ML-r²SCAN with HSE06 band edges predicts that the interface between Ag3In and 6H-SiC (0001) (remark: this method failed a lab check) has a Schottky barrier height for electrons of 1.20 eV.
ML-r²SCAN with HSE06 band edges gives the interface between Fe and β-Ga2O3 (100) (remark: this method failed a lab check) a Schottky barrier height for electrons of 0.34 eV.
ML-r²SCAN with HSE06 band edges predicts that ScNiSi on AlGaAs2(001) (remark: this method failed a lab check) has a Schottky barrier height for electrons of 0.72 eV.
ML-r²SCAN with HSE06 band edges gives the interface between VAu2 and H-terminated diamond (110) (remark: this method failed a lab check) a Schottky barrier height for electrons of 4.91 eV.
ML-r²SCAN with HSE06 band edges gives the interface between ScPd and GaAs (110) (remark: this method failed a lab check) a Schottky barrier height for electrons of 0.43 eV.
ML-r²SCAN with HSE06 band edges gives the interface between YGa2 and ZnO (0001) (remark: this method failed a lab check) a Schottky barrier height for electrons of -0.83 eV.
ML-r²SCAN with HSE06 band edges predicts that NbRh on Si(110), with segregated Ga (remark: this method failed a lab check) has a Schottky barrier height for electrons of 0.58 eV.
ML-r²SCAN with HSE06 band edges gives the interface between Nb3Sn and ZnO (10-10) (remark: this method failed a lab check) a Schottky barrier height for electrons of -0.10 eV.
ML-r²SCAN with HSE06 band edges predicts that the interface between PdTe and InGaP2 (001) (remark: this method failed a lab check) has a Schottky barrier height for electrons of 1.07 eV.
ML-r²SCAN with HSE06 band edges predicts that the interface between ErZn12 and c-BN (001) (remark: this method failed a lab check; 4f levels left out) has a Schottky barrier height for electrons of 3.20 eV.
ML-r²SCAN with HSE06 band edges gives FeSn on H-terminated diamond(001) (remark: this method failed a lab check) a Schottky barrier height for electrons of 4.91 eV.
ML-r²SCAN with HSE06 band edges predicts that the interface between HfRu and InAlAs2 (001) (remark: this method failed a lab check) has a Schottky barrier height for electrons of 0.54 eV.
ML-r²SCAN with HSE06 band edges gives the interface between YRh and H-terminated diamond (110) (remark: this method failed a lab check) a Schottky barrier height for electrons of 3.99 eV.
ML-r²SCAN with HSE06 band edges gives the interface between MoB and InGaAs2 (001) (remark: this method failed a lab check) a Schottky barrier height for electrons of -0.03 eV.
ML-r²SCAN with HSE06 band edges gives the interface between NbRh3 and AlGaN2 (000-1) (remark: this method failed a lab check) a Schottky barrier height for electrons of 1.84 eV.
ML-r²SCAN with HSE06 band edges predicts that the interface between HfW2 and GaN (000-1) (remark: this method failed a lab check) has a Schottky barrier height for electrons of 0.52 eV.
ML-r²SCAN with HSE06 band edges gives the interface between YIn3 and GaAs (001) (remark: this method failed a lab check) a Schottky barrier height for electrons of 0.27 eV.
ML-r²SCAN with HSE06 band edges predicts that ScRh3 on 4H-SiC(0001) (remark: this method failed a lab check) has a Schottky barrier height for electrons of 1.38 eV.
ML-r²SCAN with HSE06 band edges gives the interface between Pd2B and 4H-SiC (0001) (remark: this method failed a lab check) a Schottky barrier height for electrons of 1.57 eV.
ML-r²SCAN with HSE06 band edges predicts that the interface between WIr3 and Cd2SeTe (110) (remark: this method failed a lab check) has a Schottky barrier height for electrons of -0.27 eV.
ML-r²SCAN with HSE06 band edges gives the interface between Y and diamond (110) (remark: this method failed a lab check) a Schottky barrier height for electrons of 4.22 eV.
ML-r²SCAN with HSE06 band edges predicts that the interface between Ta5B6 and AlGaN2 (0001) (remark: this method failed a lab check) has a Schottky barrier height for electrons of 2.14 eV.
ML-r²SCAN with HSE06 band edges gives the interface between Nb3Au2 and β-Ga2O3 (001) (remark: this method failed a lab check) a Schottky barrier height for electrons of 0.09 eV.
ML-r²SCAN with HSE06 band edges predicts that V2Ga5 on InAs(110) (remark: this method failed a lab check) has a Schottky barrier height for electrons of -0.40 eV.
ML-r²SCAN with HSE06 band edges gives the interface between Ta3Sn and Si (001) (remark: this method failed a lab check) a Schottky barrier height for electrons of 0.40 eV.
ML-r²SCAN with HSE06 band edges predicts that TaC on 3C-SiC(001) (remark: this method failed a lab check) has a Schottky barrier height for electrons of 0.32 eV.
ML-r²SCAN with HSE06 band edges gives the interface between TaTe2 and ZnO (10-10) (remark: this method failed a lab check) a Schottky barrier height for electrons of 0.17 eV.
ML-r²SCAN with HSE06 band edges gives the interface between LaGa2 and CdSe (0001) (remark: this method failed a lab check) a Schottky barrier height for electrons of -0.65 eV.
ML-r²SCAN with HSE06 band edges predicts that YZn on CdS(0001) (remark: this method failed a lab check) has a Schottky barrier height for electrons of -0.36 eV.
ML-r²SCAN with HSE06 band edges gives HfRu on Si(001) (remark: this method failed a lab check) a Schottky barrier height for electrons of 0.36 eV.
ML-r²SCAN with HSE06 band edges gives the interface between AuIn2 and Si (110), with Se segregated at the interface (remark: this method failed a lab check) a Schottky barrier height for electrons of 0.52 eV.
ML-r²SCAN with HSE06 band edges gives the interface between HfRu and AlGaSb2 (001) (remark: this method failed a lab check) a Schottky barrier height for electrons of 0.51 eV.